However they are worded, all statements below give machine-learned estimates of the named method's results, not calculations or measurements. Some random noise has been added.

ML-DFT-HSE06 | the In<sub>Ge</sub>–W<sub>i</sub> center in diamond-cubic Ge (Fd-3m) | E<sub>bind</sub> (positive if bound) for neutral pair from neutral constituents | 1.3 eV
For a system consisting of the dopant-decorated vacancy CZn3V in Si, the ML-DFT-HSE06 total complex binding energy (summed formation energies of the neutral constituents minus that of the neutral cluster) is 5.4 eV.
The predicted pair binding energy for neutral defects (positive if bound) for strontium replacing gallium neighboring zinc at an interstitial site in zinc-blende GaP (F-43m), using ML-DFT-HSE06, is 2.48 eV.
Here the trapping energy (energy released when the neutral cluster binds one more neutral interstitial) for a monovacancy with two Ga substituted in its first shell in diamond cubic silicon (Fd-3m) with an interstitial Pt atom attached is given by ML-DFT-HSE06 as 4.0 eV.
Checked the ML-DFT-HSE06 association energy for neutral pair from neutral constituents (energy cost of separating the pair) for the Cr_Cu–Sb_O center in Cu2O (No. 224) and got about 1.1 eV.
In ML-DFT-r2SCAN, the segregation energy (dopant energy at the best interface site minus that inside the semiconductor) associated with In substituting for Si at the interface between IrSi (MnP type) and Si(110) (remark: an idealized interface) is -1.5 eV.
Going by ML-r2SCAN+rVV10, the work of adhesion (energy per area to part the interface into relaxed surfaces, leaving the impurity where the energy is lower) for a film of Au(111) on Re-ended ReB2(0001) with 1/4 ML of B at the interface (remark: this method has passed no lab check, and failed one on pairs that react) should be about 3.4 J/m².
